Estimates, from a fitted model

Columns: ML-estimated average atomic volume [Å³]; ML-estimated bulk modulus [GPa]; ML-estimated heat of formation [eV per atom]; ML-estimated total thermal conductivity [W m⁻¹ K⁻¹]
AuFeS7Y3 = 20.8 72 -1.61 1.3
BrHSc = 17.34 35.0 -1.33 2.9
Be2CaFeH8 = 7.96 56 -0.32 3.7
F7InMn2 = 13.45 76 -2.84 2.5
Dy2NiO12Si4 = 11.98 124 -3.19 3.3
C7InO2Rb5S = 22.6 25.4 -0.54 1.1
Hf3C2 = 14.72 193 -0.99 33
B2CaMn2O6 = 11.02 111 -2.65 3.1
Cd3ClO4P = 15.28 77 -1.73 1.9
Te8Zr = 32.5 25.0 -0.36 3.8
Ag2CuCr0.96Al0.04F7 = 13.14 58 -2.01 0.8
O8PSr3V = 14.04 79 -3.13 1.7
BaEu2Ga2O7 = 13.71 125 -2.95 3.8
Mo3O11Sr5 = 13.65 148 -2.75 12
Mo2O13P2Te2 = 13.79 46.2 -1.84 2.5
RbAl(MoO4)2 = 16.72 29.5 -2.36 2.6